Learned estimates of DFT results for real and hypothetical materials:

trigonal Ba2Np(PO4)2 (No. 147) / ML-r²SCAN / m_h: 26.2 mₑ
monoclinic Ca14TiMo2N18Cl7 (No. 15) / ML-r²SCAN / m_h: 7.9 mₑ
monoclinic Cu4H9ClCo2 (No. 15) / ML-r2SCAN+rVV10 / m_h: 2.39 mₑ
orthorhombic BaPbGe2O6 (No. 38) / ML-r²SCAN / m_h: 2.25 mₑ
SrSn3Br8 (R-3m) / ML-r2SCAN+rVV10 / m_h: 1.44 mₑ
monoclinic Ca4Al2Si2O11 (No. 5) / ML-r2SCAN+U / m_h: 2.90 mₑ
tetragonal ordered RbMg0.5Cd0.5As (No. 115) / ML-r2SCAN+rVV10 / m_h: 0.65 mₑ
tetragonal RaPt2S3 (No. 92) / an ML model of a calculation of effective masses (r2SCAN on HSE06's structure, without spin-orbit coupling) / direction-averaged hole mass: 1.43 mₑ
Rb3TlO2 (Pmmn) / ML-r2SCAN+rVV10 / m_h: 3.04 mₑ
tetragonal Ag2SnPbS4 (No. 82) / ML-r²SCAN / m_h: 0.75 mₑ
Na4CdGe2Se6 (C2) / ML-r²SCAN / m_h: 1.87 mₑ
monoclinic Ba2Ta2S7 (No. 12) / ML-r²SCAN / m_h: 1.49 mₑ